ML estimates

ML-r2SCAN+U+rVV10 run on MgV6O5F19 in P1 finished: shear modulus of elasticity = 23.5 GPa
ML-r2SCAN run on Ca2Y2O5 in Pnma finished: shear modulus of elasticity = 51 GPa
ML-r2SCAN+rVV10 run on LaY₂Te₃ in Immm finished: shear modulus of elasticity = 26.2 GPa
ML-r2SCAN+rVV10 run on CuSi₁₀MoTe₈Se₄ in P3m1 finished: shear modulus of elasticity = 25.2 GPa
ML-r2SCAN run on BaNaSr₃Mg₂Sc₂ in Pm finished: shear modulus of elasticity = 9.0 GPa
ML-r2SCAN run on Co₃CuNiBi₂ in Pmn2₁ finished: shear modulus of elasticity = 28.1 GPa
ML-r2SCAN run on Ta₇Nb₈IrC₁₆ in P1̄ finished: shear modulus of elasticity = 204 GPa
ML-r2SCAN run on LiMgZnPS in P3m1 finished: shear modulus of elasticity = 40.6 GPa